Q: What does ML-DD-RSH-CAM give for Cl on O's site in Ta2O5 (Pmmn) (remark: further charges may be stable)?
A: The charge-state transition level (+/0) referenced to the VBM is 4.73 eV.

Task: estimate the ML-r2SCAN result for Sr<sub>2</sub>CuAlO<sub>5</sub> (Ima2) (evaluated at temperature T = 300 K).
Answer: isotopically pure κ<sub>ph</sub> 3.3 W/m-K

Q: What does ML-r²SCAN+U give for Cs<sub>2</sub>V<sub>5</sub>O<sub>13</sub> (I4mm)?
A: The ΔE<sub>f</sub> is -2.43 eV/atom.

Task: estimate the ML-r²SCAN+rVV10 result for Pnnm FeSe2(101) on P21/c La2Si2O7(001) (remark: this method failed a lab check).
Answer: work per unit area to separate the interface into two free surfaces 0.68 J/m2

Task: estimate the ML-r2SCAN result for GaO_x-inserted amorphous SiO<sub>2</sub>/HfO<sub>2</sub> at a cation dose of 10.9×10¹⁴ cm⁻² (remark: a learned potential made the glass; this method failed a lab check; the HfO2 is largely crystalline).
Answer: threshold-voltage change (ΔV<sub>TH</sub>) 0.134 V

Task: estimate the ML-r²SCAN+rVV10 result for Lu<sub>2</sub>S<sub>2</sub>BrCl (P-62m).
Answer: ΔE<sub>f</sub> -2.31 eV/atom

Q: What does ML-HSE06 + spin-orbit coupling give for the Ga<sub>0.6875</sub>Al<sub>0.3125</sub>N/In<sub>0.1875</sub>Al<sub>0.6875</sub>Ga<sub>0.125</sub>N heterojunction, strained to GaN (0001) (remark: this method failed a lab check)?
A: The CBM of In<sub>0.1875</sub>Al<sub>0.6875</sub>Ga<sub>0.125</sub>N relative to Al<sub>0.3125</sub>Ga<sub>0.6875</sub>N is -0.13 eV.

Task: estimate the ML model of a learned potential result for glassy 44.9Al<sub>2</sub>O<sub>3</sub>·42SiO<sub>2</sub>·13TiO<sub>2</sub>.
Answer: mass density (ρ) 2.72 g/cc

Task: estimate the ML-r²SCAN+D3 result for glassy Ga<sub>9</sub>Ge<sub>35</sub>As<sub>20</sub>Se<sub>36</sub> (remark: a learned potential made the glass).
Answer: ΔE<sub>form</sub> -0.13 eV/atom

Q: What does ML-r²SCAN+rVV10 give for Y4C4Te (P-1)?
A: The shear modulus μ is 42.1 GPa.

Q: What does ML-r²SCAN+rVV10 give for Gd3MnF3 (I4132)?
A: The predicted band gap E<sub>g</sub> is 0.00 eV.

Task: estimate the ML-r2SCAN result for the (01-11) facet of Mn<sub>2</sub>FeIr (P3<sub>1</sub>21).
Answer: adsorption energy E<sub>ads</sub> of H at the r2SCAN level -0.73 eV